Estimates, from a fitted model

Columns: ML-estimated Debye temperature [K]; ML-estimated average volume per atom [Å³]; ML-estimated highest phonon frequency [THz]; ML-estimated bulk modulus B [GPa]; ML-estimated Young's modulus [GPa]
Li2CdSn: 247 18.7 8.86 39.7 51
C24CaF20N2: 234 12.7 56.9 11.4 13.5
V0.9Zr0.1: 341 14.8 9.38 154 104
AgI0.05Cl0.95: 154 22 4.08 42.2 20.4
LaIrGa4Ge2 (space group P4/mmm): 288 19.0 7.98 101 113
CdH2InN5: 277 12.7 87.9 42.6 50.1
GaSe8Ti4: 275 21 9.75 73 82
C2LuRu: 424 12.1 30.2 206 254
ordered CaI1.5Br3.5: 117 37 7.14 12.3 13.9
B3Ga4Ir7: 277 12.4 16.7 255 198
CaCoP: 417 17.5 11.5 82 130
PtN: 302 11.7 20.0 228 202
Pt0.4Rh0.6: 381 14.3 6.75 273 306
Bi7Fe8N12Pr21: 238 22 14.6 82 97
Hf0.49Ta0.51: 154 20 4.82 134 96
Mn0.99Ca0.01P0.968: 584 12.4 12.4 120 261
B2CCo2La: 492 11.8 29.6 174 197
AgBO2: 280 11.8 41.8 65 48.3
BaMo0.97Fe0.03Ge: 192 26 8.34 40.1 57
Y26Cr8Cd9 (space group P4/mbm): 252 26 6.34 57 82
InIrNd: 206 22 5.74 105 99
EuPd5: 256 17.7 7.20 133 138
LiSiIr2 (space group Fm-3m): 387 12.1 15.4 250 313
Ca0.97Mg0.03O: 647 13.7 10.9 113 189
Ni2TiO4: 581 10.3 22.2 184 198
Nb0.05Mn2.1Ir5Si2 (space group No. 127): 289 13.7 11.6 240 256
CCa: 395 19.6 34.6 54 66
Nb2BHg: 352 15.4 19.0 168 219
As2CaRuV (space group No. 139): 262 18.2 9.43 72 105
MnP2: 709 13.3 14.9 137 305
Al2La3O3Zn2: 345 18.4 13.7 93 127
O6PdSr3Zn: 406 13.5 18.3 127 151